Estimates, from a fitted model

For each compound: ML-estimated E_g [eV]; ML-estimated Debye temperature θ_D [K]; ML-estimated bulk modulus K [GPa]; ML-estimated tensile modulus [GPa]; ML-estimated thermal conductivity [W/(m K)]
MnZn3Te4: 2.21 210 44.4 52 4.02
Hg6Tl4Ba6TeS13: 1.96 160 34.0 41.1 0.360
K2P4S9: 3.00 200 14.5 20.8 1.72
Cd0.06Al0.94Te0.07Sb0.93: 1.62 270 56 69 9.0
CuI1.9Br0.1O6 [Pbca]: 2.45 240 34.1 48.0 1.58
Bi25GaSe39: 0.60 170 39.8 45.6 0.73
Cd0.7Ca0.3F2: 7.48 350 89 88 2.41
ZnIn0.04Ga0.96NiO4: 1.76 490 190 169 5.5
SrKPSe4: 2.76 180 20.9 27.2 0.97
YYbS3: 2.02 290 76 88 1.80
Bi4BrCl2.3I0.7O4: 2.32 180 46.0 59 0.81
AgMnSbSe3: 0.99 180 44.8 45.9 0.53
Tl2Se3O12: 3.18 230 39.0 47.2 2.36
CsS3Sc: 2.24 230 31.2 44.4 1.26
Ce3O7Sb: 3.05 410 131 170 1.89
Gd6MoO11.25S0.75: 2.41 380 135 156 1.88
Si0.97Ge0.03Nb4O8: 0.69 510 174 219 2.47
cubic Zn3Cl0.98Br0.02O0.396 [No. 221]: 2.29 230 48.7 51 1.87
Ti2LaNa3O7: 3.96 460 85 117 1.37
NaCl0.97F0.03: 8.40 320 25.6 35.8 5.1
NaSr0.92Ba0.08As: 1.36 270 37.9 60 1.42
Ge0.26TeTl0.74: 0.44 110 20.1 21.6 0.379
AsK3Nb2S11: 2.06 220 19.7 28.3 1.07
Ca4SbPO: 1.61 370 59 95 1.78